Learned estimates of DFT results

ML-r²SCAN predicts that amorphous Nb79Bi21 oxide (remark: a learned potential made the glass) has a zero-frequency dielectric constant of 26. ML-r²SCAN predicts that amorphous Y0.35Si0.32Hf0.33O0.73N0.73 (remark: a learned potential made the glass) has a zero-frequency dielectric constant of 18. ML-r²SCAN gives amorphous Si15Sb8Te7Se70 (at.%) (remark: a learned potential made the glass) a zero-frequency dielectric constant of 10. ML-r²SCAN predicts that amorphous SiO2–CaO–TeO2–ZrO2 (60 mol% SiO2, 21 mol% CaO, 12 mol% TeO2, 7 mol% ZrO2) (remark: a learned potential made the glass) has a zero-frequency dielectric constant of 8. ML-r²SCAN predicts that amorphous Al2O3–GeO2–ZrO2 (37.9 mol% Al2O3, 51 mol% GeO2, 11 mol% ZrO2) (remark: a learned potential made the glass) has a zero-frequency dielectric constant of 10. ML-r²SCAN gives amorphous Sb34Ge16Si9Te41 (remark: a learned potential made the glass) a zero-frequency dielectric constant of 31. ML-r²SCAN gives amorphous In63Zn28Ga9 oxide (remark: a learned potential made the glass) a zero-frequency dielectric constant of 15. ML-r²SCAN predicts that amorphous SnO2–In2O3–Ta2O5 (73.4 mol% SnO2, 15.2 mol% In2O3, 11.4 mol% Ta2O5) (remark: a learned potential made the glass) has a zero-frequency dielectric constant of 16. ML-r²SCAN predicts that amorphous Ge16Se57Te27 (remark: a learned potential made the glass) has a zero-frequency dielectric constant of 14. ML-r²SCAN gives amorphous Ge40Sb6Te29S25 (remark: a learned potential made the glass) a zero-frequency dielectric constant of 24. ML-r²SCAN predicts that amorphous Hf57Ti24Ba19 oxide (remark: a learned potential made the glass) has a zero-frequency dielectric constant of 18. ML-r²SCAN predicts that amorphous La0.54Zr0.32Si0.14O1.39N0.23 (remark: a learned potential made the glass) has a zero-frequency dielectric constant of 23. ML-r²SCAN predicts that amorphous Al59B29Na12 oxide (remark: a learned potential made the glass) has a zero-frequency dielectric constant of 6.6. ML-r²SCAN gives amorphous Hf34Zr28Ta28Ti10 oxide (remark: a learned potential made the glass) a zero-frequency dielectric constant of 21. ML-r²SCAN predicts that amorphous Al0.44Si0.36Hf0.2O0.75N0.69 (remark: a learned potential made the glass) has a zero-frequency dielectric constant of 11. ML-r²SCAN predicts that amorphous Ta2O5–Bi2O3–TiO2 (61.6 mol% Ta2O5, 17 mol% Bi2O3, 21.4 mol% TiO2) (remark: a learned potential made the glass) has a zero-frequency dielectric constant of 22.